Output of a DFT surrogate (not calculations).

Ga$_3$Al$_5$O$_{12}$(012) surface (P1, #1), from the bulk band edges
functional: ML-HSE06
ionisation energy: 8.7 eV

β-Al0.5In0.5GaO3/β-Al1.5Ga0.5O3 on β-Al0.5In0.5GaO3(−201)
functional: an ML model of a dielectric-dependent hybrid+SOC
remark: this method failed a lab check
valence band step from β-Al$_{1.5}$Ga$_{0.5}$O$_3$ to β-Al$_{0.5}$In$_{0.5}$GaO$_3$: 0.6 eV

a-Nd$_{0.5}$Zr$_{0.5}$O$_{1.5}$N$_{0.17}$ gate dielectric on ML WSe$_2$
functional: ML-r²SCAN with hybrid band edges
remark: a learned potential made the glass; this method failed a lab check; 4f levels left out
conduction-edge offset (Nd$_{0.5}$Zr$_{0.5}$O$_{1.5}$N$_{0.17}$ relative to WSe$_2$): 2.4 eV

La3FeAlS7 (P63), Fe migration by the vacancy mechanism, charge: 2, path: the easiest
functional: ML-r²SCAN on a learned potential's paths
migration energy: 0.7 eV

Ta$_5$InTe$_3$S$_4$ (C222$_1$, #20)
functional: ML-r2SCAN
modulus of elasticity in shear: 38 GPa

V$_2$Sn$_6$Te$_3$S$_7$ (P-3m1, #164)
functional: ML-HSE06
estimated VBM–CBM gap: 0.0 eV

AgGeTeO$_6$ (C2/c, #15)
functional: ML-r2SCAN
modulus of elasticity in shear: 49 GPa

SrPtZn$_2$ (Imma, #74)
functional: ML-r2SCAN
bulk modulus: 63 GPa

WS$_2$ (tungsten(IV) sulfide) (P6$_3$/mmc, #194), point defect Si$_{S}$, under the most favorable growth conditions for the defect
functional: ML-r²SCAN+rVV10 with HSE06 band edges
remark: further charges may be stable
energy of defect formation with the Fermi level at the gap centre: 2.4 eV

trigonal BaZnO$_2$(01-12) on cubic NbRuSb(110)
functional: ML-r²SCAN+rVV10 with HSE06 band edges
valence band step from NbRuSb to BaZnO$_2$: -2.5 eV

ZrRu2O7 (P2/c), (010) surface
functional: ML-r2SCAN
ionisation energy: 6.5 eV

ZnGeSe$_3$ (I-42d, #122)
functional: ML-DD-r²SCANH with spin-orbit coupling
estimated VBM–CBM gap: 2.3 eV

Sc$_{16}$GaGe$_7$Te$_{32}$ (P-43m, #215)
functional: ML-HSEsol
formation energy: -1.0 eV/atom

NiSiSb (P2$_1$/c, #14)
functional: ML-r2SCAN
estimated VBM–CBM gap: 0.0 eV

PtGaSi$_2$ (P-1, #2)
functional: ML-r2SCAN
bulk modulus: 124 GPa

CrGa$_3$B$_2$Te$_2$S$_{11}$ (P-3m1, #164)
functional: ML-r2SCAN
hole effective mass m$_h$*: 2.5 m0